Approximate values from a learned model for real and hypothetical materials:

| compound | symmetry | case | method | remark | result |
|---|---|---|---|---|---|
| Y$_{12}$Ni$_6$Tl intermetallic | Im$\bar{3}$, cubic | - | ML-DFT-r2SCAN | - | plasma frequency 1.59 eV |
| Ni(001) coating on BaF$_2$(111) (fluorite structure) | - | - | ML-r²SCAN+rVV10 with HSE06 band edges | - | electron barrier 3.23 eV |
| Ba$_3$Po$_2$Se | P$\bar{3}$m1, trigonal | - | ML-DFT-HSE06 | - | estimated band gap 2.08 eV |
| La$_2$Zr$_2$O$_7$ (lanthanum zirconate) | C2/m, monoclinic | Al$_\text{Zr}$ center | ML-r²SCAN with HSE06 band edges | further charges may be stable | transition level above valence band (0/-1) 1.21 eV |